compound, space group, case, functional, remark, result
MgSr2P2, Cmc2_1, -, ML-HSEsol, without LO-TO splitting, highest-frequency Γ mode without LO–TO splitting 329 1/cm
amorphous SiBaAlOx (Si:Ba:Al = 57:27:16), -, -, ML-r2SCAN, a learned potential made the glass, dielectric constant κ (static) 8
Pu2MgRb2S6, C2/m, Pu_i, ML-HSE06, further charges may be stable, acceptor ionization energy (0/-) 2.1 eV
HfFe2Er, Pmma, -, ML-r2SCAN, -, bulk modulus 96 GPa
InBi/diamond(110) contact, -, -, ML-r2SCAN with HSE06 band edges, this method failed a lab check, n-SBH 4.1 eV
Sc5Pb3 on diamond(110), -, -, ML-r2SCAN, -, interfacial energy γ 3.2 J m⁻²
germanium difluoride (GeF2), C2/c, "(110)-oriented surface, from the bulk band edges", ML-HSE06, -, ionization potential (IP) 6.9 eV
AgBa8As5, I-4, -, ML-G0W0 with spin-orbit coupling, -, predicted energy gap 1.5 eV
β-In0.25Ga1.75O3/β-Al1.25Ga0.75O3 on β-Al0.25Ga1.75O3(010), -, -, an ML model of a dielectric-dependent hybrid with spin–orbit coupling, this method failed a lab check, CBO (second layer − the first layer) 1.6 eV
SnPb3OS3, P-1, "Va_O^{0}, O-rich", ML-r2SCAN, -, E_f 3.7 eV
KNbO3/Ba0.5Ca0.5TiO3 on La0.5Bi0.5Al0.25In0.75O3(001), -, -, an ML model of a dielectric-dependent hybrid with spin–orbit coupling, this method failed a lab check, CBO (second layer − the first layer) 0.5 eV
Ca3AlAs3, Pnma, "Cu on Al's site, in the growth that favours it most", ML-r2SCAN with HSE06 band edges, further charges may be stable, defect formation enthalpy with the Fermi energy at midgap 0.5 eV
Fe31Ge, Fm-3m, "Fe and Ge on each other's sites, charge: 0", ML-r2SCAN, -, energy cost of swapping two nearby atoms -0.2 eV
two-layer BS, -, -, ML-r2SCAN+rVV10, this method failed a lab check, work of adhesion 0.28 J m⁻²
SnBaTeO6, P-31c, -, ML-r2SCAN, -, static dielectric constant 9
AlTc2Ag10Au2, R-3m, -, ML-r2SCAN, -, G 34 GPa
AlYCuO4, P2/m, -, ML-HSE06, -, predicted energy gap 3.1 eV
P63/mmc Co(0001) on P4/mmm MnIr(101), -, -, ML-r2SCAN+rVV10, this method failed a lab check, interfacial work of separation 4.8 J m⁻²
CuAl2SbO6, Pna21, -, ML-r2SCAN+rVV10, -, m_e* 0.5 m_e
amorphous Ga81La19 oxide, -, -, an ML model of a learned potential, -, density 4.7 g/cc
CuSrAsSe3, P2_1/m, -, ML-r2SCAN, -, m_h* 1.1 m_e
SrLa3Nb5O13, Pnma, -, ML-r2SCAN, -, m_e* 2.4 m_e
Ti, Im-3m, dilute Nb solute, ML-r2SCAN, -, solution energy relative to the elemental solute 0.3 eV
GaAs5, Pna2_1, -, ML-r2SCAN+rVV10, -, average linear thermal expansion coefficient at 300 K 10 ppm/K